Surrogate-model predictions

Q: What does ML-estimated HSE06 hybrid DFT give for the Cu_i–P_Si center in alpha-quartz SiO2 (P3221)?
A: The binding energy (positive if they attract) (Fermi level at mid-gap) is -1.2 eV.

Task: estimate the ML-predicted HSE06 hybrid DFT result for the Nb_Y–N_O center in cubic Y2O3.
Answer: binding energy (positive if they attract) (N_O(+2) + Nb_Y(+2) → N_O–Nb_Y(+4)) -0.62 eV

Task: estimate the ML-HSE06 hybrid DFT result for the v_O–Te_O center in bixbyite Sc2O3.
Answer: binding energy (positive if they attract) (between neutral defects) 0.89 eV

Task: estimate the ML-estimated HSE06 hybrid DFT result for the In_C–B_C center in cubic diamond (C).
Answer: binding energy (positive if they attract) (B_C(-1) + In_C(0) → B_C–In_C(-1)) 0.28 eV

Task: estimate the surrogate HSE06 hybrid DFT result for the Pt_Si–Au_Si center in Si-I.
Answer: binding energy (positive if they attract) (Au_Si(0) + Pt_Si(0) → Au_Si–Pt_Si(0)) 1.48 eV

Task: estimate the surrogate r2SCAN meta-GGA result for nickel-vacancy-assisted migration of nickel-site silver in orthorhombic NiSi (Pnma).
Answer: migration barrier 2.41 eV

Q: What does estimated HSE06 hybrid DFT give for Si on O's site next to interstitial Cr in anatase TiO2 (I41/amd)?
A: The binding energy (positive if they attract) (Si_O(+1) + Cr_i(+1) → Si_O–Cr_i(+2)) is 1.07 eV.

Q: What does ML-HSE06 hybrid DFT give for W on La's site next to interstitial C in hexagonal La2O3 (P-3m1)?
A: The binding energy (positive if they attract) (W_La(-3) + C_i(-2) → W_La–C_i(-5)) is 0.92 eV.

Task: estimate the ML-HSE06 hybrid DFT result for the K_i–Be_Si center in zinc-blende Si0.5Ge0.5 (ordered arrangement of the alloy atoms).
Answer: binding energy (positive if they attract) (Fermi level at the valence band's top) 0.85 eV

Task: estimate the ML-HSE06 hybrid DFT result for Ga on Sn's site next to Mg on Sn's site in rutile SnO2 (P42/mnm) (remark: shallow levels aren't counted).
Answer: transition level above valence band (0/-1) 1.02 eV

Task: estimate the surrogate HSE06 hybrid DFT result for the Cu_i–Zn_Zr center in m-ZrO2.
Answer: binding energy (positive if they attract) (Zn_Zr(0) + Cu_i(+2) → Zn_Zr–Cu_i(+2)) 0.97 eV

Task: estimate the surrogate HSE06 hybrid DFT result for Al_i diffusion in α-quartz GeO2 (P3121) (1- charge state).
Answer: migration barrier 1.83 eV

Q: What does ML-HSE06 hybrid DFT give for Br on O's site next to Cd on Ga's site in beta-Ga2O3 (C2/m)?
A: The binding energy (positive if they attract) (Fermi level at the conduction band's bottom) is 0.63 eV.

Q: What does ML-estimated HSE06 hybrid DFT give for the v_Ge–Cu_Ge center in α-Ge (remark: shallow levels aren't counted)?
A: The transition level below conduction band (-2/-3) is 0.13 eV.

Task: estimate the estimated HSE06 hybrid DFT result for Mg on Hf's site next to Te on O's site in monoclinic HfO2 (P21/c) (remark: shallow levels aren't counted).
Answer: transition level above valence band (+2/0) 2.19 eV

Task: estimate the surrogate HSE06 hybrid DFT result for the C_i–F_S center in 2H-MoS2.
Answer: binding energy (positive if they attract) (F_S(0) + C_i(+1) → F_S–C_i(+1)) 1.71 eV

Task: estimate the ML-HSE06 hybrid DFT result for the v_Hf–Be_Zr center in monoclinic ordered Hf0.5Zr0.5O2 (Pc) (ordered arrangement of the alloy atoms).
Answer: binding energy (positive if they attract) (Be_Zr(-2) + v_Hf(-2) → Be_Zr–v_Hf(-4)) 0.43 eV

Task: estimate the estimated r2SCAN meta-GGA result for Se migration by the vacancy mechanism in HfSiO4 (I41/amd) (zircon-type, on O's site, paired with a vacancy of O, charge 0).
Answer: migration barrier 4.23 eV

Task: estimate the ML-HSE06 hybrid DFT result for the F_C–Cl_C center in 4H-SiC.
Answer: binding energy (positive if they attract) (Cl_C(0) + F_C(+1) → Cl_C–F_C(+1)) 1.51 eV

Task: estimate the ML-estimated HSE06 hybrid DFT result for Ar_i diffusion in wurtzite AlN (P63mc) (neutral charge state).
Answer: migration barrier 0.98 eV

Q: What does ML-predicted HSE06 hybrid DFT give for Ni on Mg's site next to interstitial Na in MgO (Fm-3m)?
A: The binding energy (positive if they attract) (Ni_Mg(-2) + Na_i(+1) → Ni_Mg–Na_i(-1)) is 1.35 eV.

Q: What does ML-estimated HSE06 hybrid DFT give for the C_i–As_N center in wurtzite GaN (P63mc)?
A: The binding energy (positive if they attract) (Fermi level at the valence band's top) is 0.29 eV.

Q: What does ML-HSE06 hybrid DFT give for Sb on Ga's site next to interstitial H in zinc-blende GaAs (F-43m)?
A: The binding energy (positive if they attract) (between neutral defects) is 2.03 eV.

Q: What does ML-estimated r2SCAN meta-GGA give for S_i diffusion in wurtzite ZnO (P63mc) (2- charge state)?
A: The migration barrier is 0.95 eV.